In BaCu2SSe3Sn the ML-estimated Vickers hardness is 330 HV at room temperature. In DyNbWC3 the ML-estimated Vickers hardness is 1900 HV at room temperature.